Surrogate-model predictions

Na(110) on N-ended Ti3AlN(111) (antiperovskite structure)
functional: ML-estimated r2SCAN+rVV10
remark: this method has passed no lab check, and failed one on pairs that react
W_sep: 1.22 J/m²

hexagonal BaAg5(11-21) with a fcc Cu(111) overlayer
functional: ML-estimated r2SCAN+rVV10
W_sep: 2.17 J/m²

Pm-3m HfIr3(100) on Pnma Ba3GeO(010)
functional: ML-estimated r2SCAN+rVV10
remark: this method failed a lab check: work of separation
W_sep: 1.56 J/m²

trigonal Ti2O(0001) with a tetragonal Fe2B(001) overlayer
functional: ML-estimated r2SCAN+rVV10
W_sep: 5.77 J/m²

rhombohedral KNdS2(10-14) with a B2 LiTl(111) overlayer
functional: ML-estimated r2SCAN+rVV10
remark: this method failed a lab check: work of separation
W_sep: 0.73 J/m²

Pnnm CuSe2(101) on Fd-3m Pd13Te3(100)
functional: ML-estimated r2SCAN+rVV10
W_sep: 1.86 J/m²

B2 NdZn(110) with a hexagonal LaGa2(0001) overlayer
functional: ML-estimated r2SCAN+rVV10
W_sep: 2.35 J/m²

cubic Si(100) with a B2 PrHg(111) overlayer
functional: ML-estimated r2SCAN+rVV10
remark: this method failed a lab check: work of separation
W_sep: 2.6 J/m²

C2/m Nb2Se(001) on P21/m HfTe3(001)
functional: ML-estimated r2SCAN+rVV10
W_sep: 0.73 J/m²

body-centered cubic W(110) with a Pu2C3-type Y2C3(100) overlayer
functional: ML-estimated r2SCAN+rVV10
W_sep: 3.16 J/m²

monoclinic Pt3Si(11-1) with a tetragonal Ta2Ni(211) overlayer
functional: ML-estimated r2SCAN+rVV10
W_sep: 4.85 J/m²

tetragonal ZnF2(100) with an α-Co2Si(001) overlayer
functional: ML-estimated r2SCAN+rVV10
remark: this method failed a lab check: work of separation
W_sep: 0.83 J/m²

tetragonal CuInS2(101) with a hexagonal Ta2AlC(0001) overlayer
functional: ML-estimated r2SCAN+rVV10
remark: this method failed a lab check: work of separation
W_sep: 3.36 J/m²

trigonal CaIr2P2(10-10) with a cubic LaSe(100) overlayer
functional: ML-estimated r2SCAN+rVV10
remark: this method failed a lab check: work of separation
W_sep: 1.57 J/m²

tetragonal CdSnAs2(100) with a chalcopyrite MgGeAs2(001) overlayer
functional: ML-estimated r2SCAN+rVV10
W_sep: 1.09 J/m²

hexagonal ZrNi3(0001) with a hexagonal Zn(10-10) overlayer
functional: ML-estimated r2SCAN+rVV10
W_sep: 3.25 J/m²